Estimates for ideal, clean interfaces

[estimated r2SCAN+rVV10] P42/mnm TaO2(100) on Pmc21 ScAlN2(010) [wurtzite (10-10)] (remark: this method failed a lab check: work of separation): work of interfacial separation = 2.6 J/m²
[estimated r2SCAN+rVV10] Hf-terminated orthorhombic perovskite-type SrHfO3(101) with a Fe(110) overlayer (remark: this method failed a lab check: a work of adhesion's change between two substrates): work of separation (WoS) = 1.6 J/m²